Values estimated by a neural network for possibly hypothetical materials (not calculations)

Calculations on La3IrCu5 (P-6m2) with ML-DFT-r2SCAN yield an unscreened plasma energy (minimum over polarisation directions) of 3.0 eV.
Calculations on SrPt4Ga2 (P42/mnm) with ML-DFT-r2SCAN yield an unscreened plasma energy (minimum over polarisation directions) of 3.7 eV.
With ML-DFT-r2SCAN, we obtain for Nd7Ta5C3S14 (Cmmm) an unscreened plasma energy (minimum over polarisation directions) of 0.9 eV.
Calculations on Ca2Li3Al (Cm) with ML-DFT-r2SCAN yield an unscreened plasma energy (minimum over polarisation directions) of 2.7 eV.
Calculations on Ta6Au2C3 (R-3m) with ML-DFT-r2SCAN yield an unscreened plasma energy (minimum over polarisation directions) of 2.7 eV.
With ML-DFT-r2SCAN, we obtain for IrTiAs2 (P63mc) an unscreened plasma energy (minimum over polarisation directions) of 3.3 eV.
With ML-DFT-r2SCAN, we obtain for YCu2Ag (P4/mmm) an unscreened plasma energy (minimum over polarisation directions) of 4.9 eV.
With ML-DFT-r2SCAN, we obtain for TiPd2Al3 (P4/mmm) an unscreened plasma energy (minimum over polarisation directions) of 3.9 eV.
Calculations on La2Ag4IrRu8 (Cm) with ML-DFT-r2SCAN yield an unscreened plasma energy (minimum over polarisation directions) of 1.6 eV.
Calculations on In3O (Imm2) with ML-r2SCAN+rVV10 yield an unscreened plasma energy (minimum over polarisation directions) of 4.2 eV.
Calculations on YZr2Ir2 (I4/mmm) with ML-DFT-r2SCAN yield an unscreened plasma energy (minimum over polarisation directions) of 3.4 eV.
Calculations on Y2Pd4FeAl3 (P-4m2) with ML-DFT-r2SCAN yield an unscreened plasma energy (minimum over polarisation directions) of 2.6 eV.
With ML-DFT-r2SCAN, we obtain for Ag4B (I41/amd) an unscreened plasma energy (minimum over polarisation directions) of 4.4 eV.
With ML-DFT-r2SCAN, we obtain for Y2Pt7GaSi3 (I-4m2) an unscreened plasma energy (minimum over polarisation directions) of 1.6 eV.
Calculations on Ac7MgSb2Pd2Rh2 (Cmmm) with ML-DFT-r2SCAN yield an unscreened plasma energy (minimum over polarisation directions) of 1.8 eV.
Calculations on CaMg2InGe (I4mm) with ML-DFT-r2SCAN yield an unscreened plasma energy (minimum over polarisation directions) of 2.4 eV.